Machine-learning estimates, not calculations

crystal	method	remark	W_sep [J/m^2]
InI(001)/ZnV2O6(001)	ML-estimated r2SCAN+rVV10	-	0.37
Sr(0001)/LaCuO2(11-20)	ML-estimated r2SCAN+rVV10	this method failed a lab check: work of separation	0.84
VB(010)/ScPt3(100)	ML-estimated r2SCAN+rVV10	-	4.99
VB(001)/Ba3Nb2O8(01-12)	ML-estimated r2SCAN+rVV10	this method failed a lab check: work of separation	1.31
Au(110)/GaPO4(0001)	ML-estimated r2SCAN+rVV10	this method failed a lab check: work of separation	1.24
HoMg(100)/cubic C(100)	ML-estimated r2SCAN+rVV10	this method failed a lab check: work of separation	4.93
Hf-terminated SrHfO3(010) (orthorhombic perovskite structure) covered by Os(0001)	ML-estimated r2SCAN+rVV10	this method failed a lab check: a work of adhesion's change between two substrates	1.65
Au(111)/Cr3Si(111)	ML-estimated r2SCAN+rVV10	-	3.4
HgIn(10-14)/NbPd3(112)	ML-estimated r2SCAN+rVV10	-	2.42
Ti-terminated Ti2AlN(0001) (211 MAX structure) covered by Sr(001)	ML-estimated r2SCAN+rVV10	this method has passed no lab check, and failed one on pairs that react	1.84
Zn(0001)/Si2N2O(110)	ML-estimated r2SCAN+rVV10	this method failed a lab check: work of separation	1.25
Ti2AlN(10-10)/Co2B(110)	ML-estimated r2SCAN+rVV10	-	3.06